Correction: the ML-estimated band gap E_g of GdDy3Cd4O10 is 4.3 eV.
-- ML-estimated band-gap energy of CeO1.25Se0.75 is 3.15 eV
Update: ZnGeP1.33As0.67 ML-estimated thermal conductivity is 4.38 W/m·K.
> what's the room-temperature ML-estimated average volume per atom of CrNiO5?
12.98 Å³ per atom